Surrogate-model predictions

Within ML-estimated HSE06, the nearest-neighbour pair of Si on the Hf sublattice and K occupying one Hf site in baddeleyite-type HfO2 is found to have a binding energy of the complex formed via K_Hf(0) + Si_Hf(0) → K_Hf–Si_Hf(0) of 2 eV.
Within surrogate HSE06, a B_C substitution next to interstitial fluorine in 4H-SiC [P63mc] is found to have a neutral binding energy of 3.18 eV.
Within ML-estimated HSE06, the nearest-neighbour pair of the Hf-on-Al substitution and the Fe_Al substitutional defect in sapphire (Al2O3) is found to have a complex binding energy for total charge +2 of -0.22 eV.
Ti in place of one Hf atom beside Ta replacing a Hf atom in HfZrO4 [Pc] (an ordered alloy) was studied in estimated HSE06, where its charge-conserving binding energy for Ta_Hf(+1) + Ti_Hf(+1) → Ta_Hf–Ti_Hf(+2) equals 0.01 eV.
The As_O-In_Zr pair in monoclinic ZrO2 [P21/c] was studied in ML-estimated HSE06, where its charge-neutral pair binding energy equals 2.6 eV.
An interstitial O atom immediately neighbouring a single N interstitial in α-quartz SiO2 was studied in ML-predicted HSE06, where its energy gain upon N_i(-1) + O_i(0) → N_i–O_i(-1) equals 2.59 eV.
A single Cr atom replacing Si adjacent to interstitial Na in silicon was studied in surrogate HSE06, where its complex binding energy with E_F at mid-gap equals 0.33 eV.
The first-neighbour pair formed by substitutional Br on the N site and a single Al vacancy in 2H-AlN was studied in ML-HSE06, where its energy gain upon Br_N(+1) + v_Al(-3) → Br_N–v_Al(-2) equals 3.95 eV.
Sn replacing a Ga atom beside P at an As site in zinc-blende GaAs was studied in ML-HSE06, where its equilibrium binding energy at mid-gap equals 0.01 eV.